Output of a DFT surrogate for materials that may not exist (not simulated directly):

We ran ML-DFT (r2SCAN) on the Sr-Rh-Pd-In compound SrRhPdIn5 (Imm2, No. 44) and found that its incompressibility is 67 GPa.